{"formula": "Cd9Mg3Se8S4", "sg": "Ima2", "case": "(110) surface, from the bulk band edges", "xc": "ML-HSE06", "ionization potential [eV]": 6.50}